ML estimates for known or invented materials.

Zn0.4375Cd0.3125Mg0.25S0.125Te0.875–InAs heterointerface, pseudomorphic on GaSb(110); ML-HSE06 + spin-orbit coupling (remark: this method failed a lab check); electron barrier from the first layer into the second -1.29 eV